Machine-learning estimates, not calculations

{"formula": "LuPd (100) [Pm-3m] grown on titanium digermanide (010) [Fddd]", "xc": "ML-estimated r²SCAN+rVV10", "work of separation [J/m²]": 2.64}
{"formula": "Pm-3m SrTl(100) on Fm-3m SrF2(110)", "xc": "ML-estimated r²SCAN+rVV10", "remark": "this method failed a lab check: work of separation", "work of separation [J/m²]": 0.76}
{"formula": "scandium arsenide (100) [Fm-3m] grown on FeNi3 (100) [Pm-3m]", "xc": "ML-estimated r²SCAN+rVV10", "work of separation [J/m²]": 2.8}
{"formula": "cadmium selenide (0001)A [P63mc] grown on strontium chloride (111) [Fm-3m]", "xc": "ML-estimated r²SCAN+rVV10", "work of separation [J/m²]": 0.56}
{"formula": "nickel (111) [Fm-3m] grown on lead fluorobromide (001) [P4/nmm]", "xc": "ML-estimated r²SCAN+rVV10", "remark": "this method failed a lab check: work of separation", "work of separation [J/m²]": 0.64}
{"formula": "zirconia (100) [Pca21] grown on TlAgTe (100) [Pnma]", "xc": "ML-estimated r²SCAN+rVV10", "work of separation [J/m²]": 0.48}
{"formula": "Pd3B (110) [Pnma] grown on indium antimonide (100) [F-43m]", "xc": "ML-estimated r²SCAN+rVV10", "remark": "this method failed a lab check: work of separation", "work of separation [J/m²]": 2.04}
{"formula": "R-3m As(0001) on Pnma GeSe(100)", "xc": "ML-estimated r²SCAN+rVV10", "remark": "this method failed a lab check: work of separation", "work of separation [J/m²]": 0.35}
{"formula": "CsHgF3 (100) [Pm-3m] grown on MgAl2Se4 (0001) [R-3m]", "xc": "ML-estimated r²SCAN+rVV10", "work of separation [J/m²]": 0.38}
{"formula": "zirconium monotelluride (10-10) [P-6m2] grown on molybdenum monocarbide (11-20) [P-6m2]", "xc": "ML-estimated r²SCAN+rVV10", "work of separation [J/m²]": 1.25}
{"formula": "dihafnium sulfide (0001) [P63/mmc] grown on tantalum diarsenide (10-1) [C2/m]", "xc": "ML-estimated r²SCAN+rVV10", "work of separation [J/m²]": 3.44}
{"formula": "ruthenium dioxide (100) [P42/mnm] grown on zinc pyrovanadate (111) [C2/m]", "xc": "ML-estimated r²SCAN+rVV10", "remark": "this method failed a lab check: work of separation", "work of separation [J/m²]": 1.53}
{"formula": "Hf(0001) on BaO-ended BaSnO3(001) (cubic perovskite structure)", "xc": "ML-estimated r²SCAN+rVV10", "remark": "this method failed a lab check: a work of adhesion's change between two substrates", "work of separation [J/m²]": 1.38}
{"formula": "molybdenum (110)/molybdenum disilicide (101) stack", "xc": "ML-estimated r²SCAN+rVV10", "remark": "this method has passed no lab check, and failed one on pairs that react", "work of separation [J/m²]": 4.38}
{"formula": "LuRh2 (110) [Fd-3m] grown on Gd3GaO6 (110) [Cmc21]", "xc": "ML-estimated r²SCAN+rVV10", "remark": "this method failed a lab check: work of separation", "work of separation [J/m²]": 2.1}
{"formula": "F-43m DyNiSb(110) on R-3m B6As(10-11)", "xc": "ML-estimated r²SCAN+rVV10", "work of separation [J/m²]": 2.51}